Machine-learning estimates, not calculations

Q: What does estimated HSE06 give for a Ta_Hf substitution beside phosphorus substituting for oxygen in monoclinic HfO2 (remark: shallow levels aren't counted)?
A: The transition level for -1/-2 relative to the VBM is 5.29 eV.